A fitted model's guesses (not simulated directly)

ML-DFT (r2SCAN) predicts that amorphous Nb37Pb36Ge27 oxide (remark: a learned potential made the glass) has an ε(0) of 18.5.

ML-DFT (r2SCAN) predicts that a crystalline Ru₃Al gate on a-HfSiO₄ (remark: a learned potential made the glass; this method failed a lab check) has a Φ_m,eff of 4.71 eV.